At the ML-r²SCAN+rVV10 with HSE06 band edges level, the NiSi₂(111)/ML GaSe junction (remark: this method failed a lab check) shows an electron barrier of 1.20 eV. According to ML-r²SCAN+rVV10 with HSE06 band edges, the CoSi₂(111)/ML SnSe junction (remark: this method failed a lab check) has an electron barrier of 1.02 eV. According to ML-r²SCAN+rVV10 with HSE06 band edges, the RuO₂(110)/ML WSi₂N₄ junction (remark: this method failed a lab check) has an electron barrier of 2.06 eV. According to ML-r²SCAN+rVV10 with HSE06 band edges, monolayer ZrNCl on Ta2Se (remark: this method failed a lab check) has an electron barrier of 0.16 eV. At the ML-r²SCAN+rVV10 with HSE06 band edges level, the TiC(100)/ML Sb₂Te₃ junction (remark: this method failed a lab check) shows an electron barrier of 0.01 eV. According to ML-r²SCAN+rVV10 with HSE06 band edges, the Ta₂Se/ML PdS₂ junction (remark: this method failed a lab check) has an electron barrier of 0.39 eV. At the ML-r²SCAN+rVV10 with HSE06 band edges level, the TaN(110)/ML BiOCl junction (remark: this method failed a lab check) shows an electron barrier of -0.07 eV. According to ML-r²SCAN+rVV10 with HSE06 band edges, the TiN(100)/ML WSSe (S side down) junction (remark: this method failed a lab check) has an electron barrier of 0.13 eV. At the ML-r²SCAN+rVV10 with HSE06 band edges level, the Ti(0001)/ML GaS junction (remark: this method failed a lab check) shows an electron barrier of 1.72 eV. At the ML-r²SCAN+rVV10 with HSE06 band edges level, the HfTe₂/ML GaTe junction (remark: this method failed a lab check) shows an electron barrier of 1.28 eV. At the ML-r²SCAN+rVV10 with HSE06 band edges level, the 1T-TaSe₂/ML BiOI junction (remark: this method failed a lab check) shows an electron barrier of 0.20 eV. At the ML-r²SCAN+rVV10 with HSE06 band edges level, the Au(110)/ML WSSe (S side down) junction (remark: this method failed a lab check) shows an electron barrier of 0.48 eV. According to ML-r²SCAN+rVV10 with HSE06 band edges, the HfTe₂/ML arsenene junction (remark: this method failed a lab check) has an electron barrier of 1.27 eV. According to ML-r²SCAN+rVV10 with HSE06 band edges, monolayer Sb2Te3 on As(01-12) (remark: this method failed a lab check) has an electron barrier of -0.04 eV. According to ML-r²SCAN+rVV10 with HSE06 band edges, the VSe₂/ML ZrSe₂ junction (remark: this method failed a lab check) has an electron barrier of 0.36 eV. At the ML-r²SCAN+rVV10 with HSE06 band edges level, the IrTe₂/ML GaS junction (remark: this method failed a lab check) shows an electron barrier of 1.30 eV.